Surrogate-model predictions

formula  method  remark  ideal work of separation (W_sep) [J/m²]
tetragonal Sr2ZnN2(001) on orthorhombic BaZnF4(110)  ML-predicted r2SCAN+rVV10  -  1.06
tetragonal TaO2(100) on cubic GaP(110)  ML-predicted r2SCAN+rVV10  this method failed a lab check: work of separation  0.33
tetragonal VNi3(001) on NaCl-type NaH(100)  ML-predicted r2SCAN+rVV10  this method failed a lab check: work of separation  1.53
cubic ScAs(100) on orthorhombic MgGeN2(100)  ML-predicted r2SCAN+rVV10  this method failed a lab check: work of separation  1.38